an ML model of a learned potential predicts that a-Si16.8Mg16.8Ta4.6O61.8 has a density of 3.4 g/cm³.
ML-DFT (r2SCAN) predicts that a dilute Sr solute in Pt (Fm-3m) has a heat of solution from its element of -0.4 eV.
ML-hybrid DFT (HSE06) predicts that Pd(O2)F2 (P-1) has a predicted band gap of 2.0 eV.
ML-DFT (r2SCAN) predicts that ThWO7Se (P2_1/c) has a formation energy of -2.4 eV per atom.
ML-r2SCAN+rVV10 predicts that an Os(0001) contact to 1L-BiOI has a unrelaxed work of separation of 0.7 J/m².
ML-DFT (r2SCAN) gives Mg2Sc6SbRu (P-1) a shear modulus of 32 GPa.
ML-DFT (r2SCAN) predicts that AlZn2Fe2Ca (Cmmm) has a phonon-limited resistivity at 300 K of 31 μΩ cm.
ML-DFT (r2SCAN) gives a largely disordered Mn gate electrode on a-Al2O3, with 2 interfacial O atoms per nm² (remark: a learned potential made the glass) a unrelaxed work of separation of 2.3 J/m².
ML-r2SCAN+rVV10 gives a film of cubic SmRh(111) on cubic Na2Se(110) (remark: this method failed a lab check) a work of separation of 1.2 J/m².
ML-r2SCAN, quasi-harmonic to first order gives Au2Zn5Sc3 (P4mm) a mean linear thermal expansion at 300 K by r2SCAN of 16 10⁻⁶/K.
ML-DFT (r2SCAN) predicts that a single Ir ↔ Te site swap in IrPdTeO6 (P-31c) (charge: 0) has an energy to exchange two nearby atoms of 0.7 eV.
ML-r2SCAN+U gives the (11-1) surface of NiV2O6 (C2/c) (from the bulk band edges) an ionization energy of 8.8 eV.
ML-r2SCAN with hybrid band edges gives a film of a-Si0.7Zn0.3O1.7 on 4H-SiC (remark: a learned potential made the glass; this method failed a lab check) an electron barrier of 1.4 eV.
ML-r2SCAN+rVV10 predicts that a Ta2Se contact to 1L-α-In2Se3 (tetrahedral In down) has a unrelaxed work of separation of 0.3 J/m².
ML-r2SCAN with HSE06 band edges predicts that an oxygen-site vacancy in Ge15TeO32 (C2) (under the most favorable growth conditions for the defect) (remark: further charges may be stable) has a formation energy with Fermi level in mid gap of 1.4 eV.
ML-DFT (r2SCAN) predicts that Au6BaGe4 (P1) has a shear modulus of 18 GPa.
ML-r2SCAN+rVV10 predicts that La2CaBa4GeTe9 (Immm) has a hole mass of 1.4 m_e.
ML-DFT (r2SCAN) predicts that Ru at infinite dilution in elemental silver (P6_3/mmc) has a heat of solution from its element of 2.0 eV.
ML-DFT (r2SCAN) gives V20Si2Ge2N7 (C2/c) a formation energy of -0.9 eV per atom.
ML-DFT (r2SCAN) gives a neutral oxygen-site vacancy in gadolinium borate (P-62c) (oxygen-rich environment) a formation energy of 6.3 eV.
ML-DFT (r2SCAN) gives sodium hexafluorotantalate (Fm-3m) (for T = 300 K) an isotopically pure lattice thermal conductivity of 1.1 W/(m K).
ML-DFT (r2SCAN) gives Na5Mg6Be4Al5S20 (Pc) a bulk modulus of 54 GPa.
ML-r2SCAN+rVV10 with HSE06 band edges predicts that cubic Fe(100) on a tetragonal InGaAs2(100) [zincblende (110)] substrate (remark: this method failed a lab check) has an electron barrier of 0.0 eV.
ML-r2SCAN+rVV10 gives Sc2PdBaS6 (P6_3/mcm) a predicted band gap of 1.0 eV.